Estimates for ideal, clean interfaces

AlB2(10-11) [P6/mmm] on top of CdSe(0001)A [P63mc] by ML-estimated r²SCAN+rVV10 (remark: this method failed a lab check: work of separation) → work of separation (WoS) 0.67 J/m²
Pm-3m YPt3(110) on Pnma Ca2SiO4(100) by ML-estimated r²SCAN+rVV10 (remark: this method failed a lab check: work of separation) → work of separation (WoS) 1.36 J/m²
I41/amd TiO2(112) on Pnma SrH2(100) by ML-estimated r²SCAN+rVV10 → work of separation (WoS) 1.48 J/m²
Ce(001) on TiO2(001) (anatase structure) by ML-estimated r²SCAN+rVV10 (remark: this method failed a lab check: a work of adhesion's change between two substrates) → interfacial cleavage energy 2.55 J/m²
Zr2Ni(211) [I4/mcm] on top of PbTe(100) [Fm-3m] by ML-estimated r²SCAN+rVV10 (remark: this method failed a lab check: work of separation) → work of separation (WoS) 2.24 J/m²
Nb(110)/W2C(111) interface by ML-estimated r²SCAN+rVV10 (remark: this method has passed no lab check, and failed one on pairs that react) → interfacial cleavage energy 4.32 J/m²
AlSb(110) [F-43m] on top of CdZnTe2(100) [P-4m2] [zincblende (110)] by ML-estimated r²SCAN+rVV10 → work of separation (WoS) 1.13 J/m²
Li(100) [Im-3m] on top of NbSi2(10-10) [P6222] by ML-estimated r²SCAN+rVV10 → work of separation (WoS) 2.13 J/m²
AlTi4N3(0001) [P63/mmc] on top of YPt2(110) [Fd-3m] by ML-estimated r²SCAN+rVV10 → work of separation (WoS) 4.38 J/m²
CuMnAs(001) [P4/nmm] on top of ZrGe(110) [Pnma] by ML-estimated r²SCAN+rVV10 → work of separation (WoS) 2.77 J/m²
VB(010) [Cmcm] on top of RbF(100) [Fm-3m] by ML-estimated r²SCAN+rVV10 (remark: this method failed a lab check: work of separation) → work of separation (WoS) 0.62 J/m²
SrO(100) [Fm-3m] on top of BAs(110) [F-43m] by ML-estimated r²SCAN+rVV10 → work of separation (WoS) 0.48 J/m²